Formula  Space group  Case  Functional  Remark  Result
barium tetratitanate  No. 59  H(i) defect  an ML model of the study of a defect (r²SCAN, against HSE06's band edges)  further charges may be stable  E_form (mid-gap Fermi level, growth conditions favoring the defect) -0.15 eV
Br2CuH10N10Zn4  No. 2  -  ML-r²SCAN+rVV10  -  conduction-band effective mass 23.2 m0
BaAg(OH)4·H2O  No. 13  -  ML-r²SCAN  -  formation enthalpy -1.26 eV atom⁻¹
CuFS2  No. 20  temperature: 300 K  ML-r²SCAN+rVV10  -  lattice thermal conductivity κl in the absence of isotopic disorder 1.58 W m-1 K-1
CsNa2TcO4  I-42m  -  ML-r²SCAN  -  conduction-band effective mass 2.9 m0
rhombohedral YOF(0001) with a cubic Ag(111) overlayer  -  -  ML-r²SCAN+rVV10 with HSE06 band edges  this method failed a lab check  Schottky barrier to the conduction band 3.05 eV
Ba2Rh2SSe(11-20) slab  No. 191  -  ML-r²SCAN+rVV10  -  γ_surf 0.80 J m⁻²
interface of NaTaO3 with KTaO3, pseudomorphic on BaTiO3(001)  -  -  an ML model of a dielectric-dependent hybrid + spin-orbit coupling  this method failed a lab check  conduction band offset ΔEc (positive if lower in the first layer) -0.34 eV
Ho6IrMg3Mo5(0001) slab  No. 189  -  ML-r²SCAN  -  ΔE_Cl* (r2SCAN) -2.96 eV
film of Ga(010) on BaO-terminated cubic perovskite-structured BaTiO3(001)  -  -  ML-r²SCAN+rVV10  this method failed a lab check  ideal work of separation 0.62 J m⁻²
film of Ta(110) on rock salt-structured VC(001)  -  -  ML-r²SCAN+rVV10  this method failed a lab check  ideal work of separation 4.21 J m⁻²
AcMg2VN4  Pmn21  -  ML-r²SCAN  -  estimated bandgap energy 2.48 eV
C3Hf6Mg2Ni2Ta2  No. 11  -  ML-r²SCAN  -  B0 139 GPa
BaInGePd8  C2/m  -  ML-r²SCAN  -  ρ(300 K) 18.5 uOhm cm
Al2Ga3Mg6Pd4Ru3Sn2(10-12) slab  No. 189  -  ML-r²SCAN  -  γ_surf 1.26 J m⁻²
glassy (SiO2)0.699(WO3)0.208(Al2O3)0.093  -  -  ML-r²SCAN  a learned potential made the glass  static k value 4.95
N7SrYZr4  No. 12  V(N) defect  ML-DD-RSH-CAM  further charges may be stable  charge-state transition level (1−/0) referenced to the VBM 2.08 eV
Ni7Pt17Si14V(101) slab  No. 129  -  ML-r²SCAN  -  work function 4.96 eV
amorphous Si86Ca14 oxynitride with 45% N  -  -  ML-r²SCAN+rVV10  a learned potential made the glass  density (d) 2.74 g/cm^3
glassy Si11C42O16H31 (at.%, density 2.711 g/cm³)  -  -  ML-r²SCAN+rVV10  a learned potential made the glass  elastic modulus (E) 244 GPa
YScAs2  P4/mmm  -  ML-r²SCAN  -  formation enthalpy -1.67 eV atom⁻¹
zinc sulfide(10-10) slab  No. 186  -  ML-r²SCAN+rVV10  -  ionisation energy 6.12 eV
Si2As2O7  P-1  -  ML-r²SCAN  -  static dielectric constant κ 5.31
CsAuBr3  I4/mmm  -  ML-r²SCAN  -  electronic part of the relative permittivity at the r²SCAN level 11.6